NiGaF5 in I-42d, #122, Ni_Ga–Ga_Ni double antisite, charge: 0 | ML-r2SCAN+U | site-exchange energy for two neighboring atoms 1.04 eV
B4AsSb3 in Amm2, #38, As_B–B_As double antisite, charge: 0 | ML-r2SCAN+rVV10 | site-exchange energy for two neighboring atoms 2.73 eV
MnH2Se2O8 in P2_1/c, #14, H_Se–Se_H double antisite, charge: 0 | ML-r2SCAN meta-GGA | site-exchange energy for two neighboring atoms 2.65 eV
RbKAs in R-3m, K and Rb on each other's sites, charge: 0 | ML-r2SCAN meta-GGA | site-exchange energy for two neighboring atoms 0.14 eV
KPdCd in Pnma, #62, Cd_Pd–Pd_Cd double antisite, charge: 0 | ML-r2SCAN meta-GGA | site-exchange energy for two neighboring atoms 0.63 eV
Ba3ZrO5 in P2/c, Zr and Ba on each other's sites, charge: 0 | ML-r2SCAN meta-GGA | site-exchange energy for two neighboring atoms 2.47 eV
Ti2H6BaN8O4 in C2/c, #15, N_O–O_N double antisite, charge: 0 | ML-r2SCAN+rVV10 | site-exchange energy for two neighboring atoms 2.11 eV
Ba5(AsO4)3Cl in P63/m, O and As on each other's sites, charge: 0 | ML-r2SCAN meta-GGA | site-exchange energy for two neighboring atoms 9.62 eV
Hf2Ni2InBi in I-42d, In and Ni on each other's sites, charge: 0 | ML-r2SCAN+rVV10 | site-exchange energy for two neighboring atoms 3.32 eV
ordered Ba0.875Sr0.125ZrO3 in I4mm, #107, Ba_Sr–Sr_Ba double antisite, charge: 0 | ML-r2SCAN meta-GGA | site-exchange energy for two neighboring atoms -0.09 eV
TbFe4As12 in Im-3, Fe–Tb antisite pair, charge: 0 | ML-r2SCAN meta-GGA | site-exchange energy for two neighboring atoms 5.20 eV
Cs4B9S9 in P-1, #2, Cs_B–B_Cs double antisite, charge: 0 | ML-r2SCAN meta-GGA | site-exchange energy for two neighboring atoms 4.08 eV